Crystal; Functional; Remark; Predicted Tauc gap [eV]
a-Zn0.49Si0.34Al0.17Ox; ML-r²SCAN with HSE06's shift; "a learned potential made the glass; this method failed a lab check"; 3.98
a-Zn0.65Zr0.28Hf0.07Ox; ML-r²SCAN with HSE06's shift; "a learned potential made the glass; this method failed a lab check"; 3.83
amorphous Nb66P34 oxide; ML-r²SCAN with HSE06's shift; "a learned potential made the glass; this method failed a lab check"; 4.21
a-Al0.67Zr0.27Ta0.06Ox; ML-r²SCAN with HSE06's shift; "a learned potential made the glass; this method failed a lab check"; 5.30
amorphous silicon yttrium oxynitride (Si0.9Y0.1O0.995N0.636); ML-r²SCAN with HSE06's shift; "a learned potential made the glass; this method failed a lab check"; 5.02
a-Si–Te–Se (38 at.% Si, 28 at.% Te and 34 at.% Se); ML-r²SCAN with HSE06's shift; "a learned potential made the glass; this method failed a lab check"; 1.75
a-Si0.38Nb0.31Ta0.31Ox; ML-r²SCAN with HSE06's shift; "a learned potential made the glass; this method failed a lab check"; 4.56
a-Hf0.45Ti0.25Si0.16Al0.14Ox; ML-r²SCAN with HSE06's shift; "a learned potential made the glass; this method failed a lab check"; 4.38
amorphous Si36Hf33Te31 oxide; ML-r²SCAN with HSE06's shift; "a learned potential made the glass; this method failed a lab check"; 4.23
a-Ga–Se–S (49 at.% Ga, 38 at.% Se and 13 at.% S); ML-r²SCAN with HSE06's shift; "a learned potential made the glass; this method failed a lab check"; 1.73
amorphous silicon magnesium titanium oxynitride (Si0.71Mg0.24Ti0.05O0.654N0.737); ML-r²SCAN with HSE06's shift; "a learned potential made the glass; this method failed a lab check"; 3.79
a-Ag–Te (47 at.% Ag and 53 at.% Te); ML-r²SCAN with HSE06's shift; "a learned potential made the glass; this method failed a lab check"; 0.77
a-Mg0.4Y0.39Ta0.21Ox; ML-r²SCAN with HSE06's shift; "a learned potential made the glass; this method failed a lab check"; 5.14
amorphous silicon tungsten oxynitride (Si0.85W0.15O0.719N0.954); ML-r²SCAN with HSE06's shift; "a learned potential made the glass; this method failed a lab check"; 3.63
a-Hf0.5Ta0.26Si0.24Ox; ML-r²SCAN with HSE06's shift; "a learned potential made the glass; this method failed a lab check"; 5.10
amorphous Si79Fe21 oxynitride with 75% N; ML-r²SCAN with HSE06's shift; "a learned potential made the glass; this method failed a lab check"; 3.81